Approximate values from a learned model for possibly hypothetical materials.

ML-r²SCAN run on monoclinic CuCo2Ra2GeP2O12 (space group C2/m) finished: ion-clamped dielectric constant = 3.51
ML-r²SCAN+rVV10 and HSE06 run on monoclinic C5H4CuN2O5 (space group P21) finished: ion-clamped dielectric constant = 2.88
ML-r²SCAN run on tetragonal WCaS4 (space group I41/a) finished: ε_elec from r2SCAN = 6.77
ML-r²SCAN run on cubic Mg2Ge3O8 (space group P4332) finished: ion-clamped dielectric constant = 3.23